Estimates, from a fitted model

# ML-estimated Debye temperature [K]; ML-estimated shear modulus [GPa]
Al4Rh 458 69
Y2Ni21B6 454 87
LaRh4As12 347 71
Y0.15La0.85Cu0.97Sb2 229 28.5
Rh6Co5Pt 397 102
YNi2Co2 334 50.1
Ru4C13S2O12 245 9.6
Cu5Ni5B2 413 72
Ti4Ga20Te 311 46.2
NaAs3Co2S10 244 15.5
BiP2Rh3 292 64
LaSrCaO4 403 52
CeAg1.2Ir1.8 [R-3m] 179 37.4
SmPdAl [Pnma] 240 29.9
Nb2Ru 394 89
YErO3 445 75
GdPd2Ru2 263 58
Mn2.36Al0.3Si2Ir5 305 101
Be13Sb 862 115
lanthanum sulfoiodide 189 18.2
SrSbS 230 22.9
LuSiPt 269 66
Nb7Ru 331 59
TbCrSi3 412 79